Surrogate-model predictions

With ML-estimated HSE06, we obtain for Sc on Hf's site next to interstitial O in HfZrO4 in Pc (an ordered alloy) a binding energy (neutral defects, energy cost of separating the pair) of 0.67 eV.
Calculations on Ti substituting for Sc complexed with N substituting for O in cubic scandium oxide with ML-estimated HSE06 (remark: shallow levels aren't counted) yield a transition level ε(+2/+3) measured down from the CBM of 4.23 eV.
With ML-predicted HSE06, we obtain for Ni at an interstitial site complexed with substitutional S in diamond (carbon) a binding energy ((S(C)-Ni(i))⁰ from S(C)⁰ + Ni(i)⁰, energy cost of separating the pair) of 2.37 eV.
Calculations on Cr at an interstitial site complexed with Te substituting for As in CuAu-type In0.5Ga0.5As (long-range-ordered alloy) with surrogate HSE06 yield a binding energy ((Te(As)-Cr(i))⁺¹ from Te(As)⁺¹ + Cr(i)⁺¹ + e⁻, energy cost of separating the pair) of -0.2 eV.